Calculated results with some random noise added

According to approximate DFT-HSE06, a La–Ti defect pair (La_Hf–Ti_Hf) in hafnium zirconate (HfZrO4) in Pc, monoclinic (ordered arrangement of the alloy atoms) has a transition level above valence band (0/-1) of 0.7 eV.
At the approximate DFT-HSE06 level, a vacancy–F defect pair (Va_Si–F_i) in 4H-carborundum in P63mc, hexagonal (remark: v_Si–F_i can rearrange into a lower defect) shows a transition level above valence band (-2/-3) of 2.87 eV.